Estimates, from a fitted model

# ML-estimated direct bandgap [eV]; ML-estimated bulk modulus K [GPa]
Rb3P2Cl9 (P-3m1): 3.54 13.3
HgZn6Se7: 1.86 62
Bi5 Ge1 Se5: 0.25 45.0
Al2 Au2 Pb3 S11 Sn2: 2.12 37.1
Al1 Cu2 Ge1 S4: 2.47 88
Ag2 O3 Zr1 (C2/c): 2.72 111
P3 Ru1 Zn3: 1.30 99
Pb1 S3: 1.61 28.1
Ag3O4Ta: 2.17 93
Sn$_{0.8}$Ge$_{0.2}$S: 1.37 34.8
BaTi4Cu3O12 (Im-3): 2.12 185
As3 Ga3 Ir1: 1.05 92
As1 O4 Rh1: 1.91 126
I6 Pt1 Tl4: 1.55 17.0
Si$_{0.084}$Ge$_{0.891}$Sn$_{0.024}$Tl$_{0.001}$: 0.80 75
AuF2: 2.39 44.2